Q: What does ML-r2SCAN+rVV10 give for double-layer BaYSe2F (remark: this method failed a lab check)?
A: The interlayer separation energy is 0.32 J/m2.